A fitted model's guesses for materials that may not exist.

## Sr2Ge4Bi4Se9 [P-1], (010) surface plane
ML-r2SCAN meta-GGA results
IP: 4.60 eV

## I dissolved in Cu at 400 K
ML-r2SCAN meta-GGA results
grain boundary segregation free energy: -1.32 eV